Crystal & Method & Remark & Modulus of elasticity [GPa] \\
\hline
a-W-B-N-Ta (33 at.% B, 5 at.% N and 5 at.% Ta, balance W) & ML-r²SCAN & a learned potential made the glass; the modulus is about 15% above a fully relaxed glass's & 292 \\
amorphous Ge51In7Se31Te11 & ML-r²SCAN+rVV10 & a learned potential made the glass & 38.8 \\
Cu-Zr amorphous alloy (26 at.% Zr, balance Cu) & ML-r²SCAN & a learned potential made the glass; the modulus is about 15% above a fully relaxed glass's & 92 \\
a-S-As-Te (23 at.% As and 4 at.% Te, balance S) & ML-r²SCAN+rVV10 & a learned potential made the glass & 12.3 \\
amorphous tin indium germanium oxide (Sn0.56In0.28Ge0.16O1.86) & ML-r²SCAN+rVV10 & a learned potential made the glass & 114 \\
a-Te-Ag-Sb (23 at.% Ag and 13 at.% Sb, balance Te) & ML-r²SCAN+rVV10 & a learned potential made the glass & 29.4 \\
amorphous Hf48B33Al19 oxide & ML-r²SCAN+rVV10 & a learned potential made the glass & 120 \\
a-Te-Y (34 at.% Y, balance Te) & ML-r²SCAN+rVV10 & a learned potential made the glass & 35.8 \\
a-AlLaON (23.4 at.% Al, 20 at.% La, 39.6 at.% O and 17 at.% N) & ML-r²SCAN+rVV10 & a learned potential made the glass & 104 \\
amorphous tin aluminum indium oxide (Sn0.5Al0.45In0.05O1.75) & ML-r²SCAN+rVV10 & a learned potential made the glass & 147 \\
Co-Mo-Al amorphous alloy (13 at.% Mo and 7 at.% Al, balance Co) & ML-r²SCAN & a learned potential made the glass; the modulus is about 15% above a fully relaxed glass's & 163 \\
W-P-Ni-B amorphous alloy (22 at.% P, 21 at.% Ni and 6 at.% B, balance W) & ML-r²SCAN & a learned potential made the glass; the modulus is about 15% above a fully relaxed glass's & 201 \\
a-AlSiBZrON (19.1 at.% Al, 11.4 at.% Si, 5.7 at.% B, 4.5 at.% Zr, 39.7 at.% O and 19.6 at.% N) & ML-r²SCAN+rVV10 & a learned potential made the glass & 143 \\
Fe-B-C amorphous alloy (19 at.% B and 10 at.% C, balance Fe) & ML-r²SCAN & a learned potential made the glass; the modulus is about 15% above a fully relaxed glass's & 192 \\
amorphous Ni86Zr14 oxynitride with 38% N & ML-r²SCAN+rVV10 & a learned potential made the glass & 114 \\
amorphous Ta58Cu22Hf20 & ML-r²SCAN & a learned potential made the glass; the modulus is about 15% above a fully relaxed glass's & 115 \\
amorphous Ta68Te32 oxide & ML-r²SCAN+rVV10 & a learned potential made the glass & 75 \\
amorphous zirconium titanium barium oxide (Zr0.56Ti0.39Ba0.05O1.95) & ML-r²SCAN+rVV10 & a learned potential made the glass & 124 \\
Fe-Co-Zr amorphous alloy (31 at.% Co and 9 at.% Zr, balance Fe) & ML-r²SCAN & a learned potential made the glass; the modulus is about 15% above a fully relaxed glass's & 144 \\
amorphous Ge14Sb4Se48Te34 & ML-r²SCAN+rVV10 & a learned potential made the glass & 16.4 \\
amorphous Ta70Co30 oxide & ML-r²SCAN+rVV10 & a learned potential made the glass & 93 \\
a-Si0.443B0.557:H (12 at.% H, 2.315 g/cm3) & ML-r²SCAN+rVV10 & a learned potential made the glass & 156 \\
amorphous Sb14Ge6Se52Te28 & ML-r²SCAN+rVV10 & a learned potential made the glass & 17.7 \\
amorphous zinc aluminum indium oxide (Zn0.5Al0.36In0.14O1.25) & ML-r²SCAN+rVV10 & a learned potential made the glass & 107 \\